A fitted model's guesses for materials that may not exist (not simulated directly):

ML-DFT (r2SCAN) run on Y2PdSn in R3 finished: Debye velocity = 2.42 km/s